compound, symmetry, system, method, work function [eV]
Hf6Ti2N9, No. 71, (112) facet, ML-DFT (r2SCAN), 2.41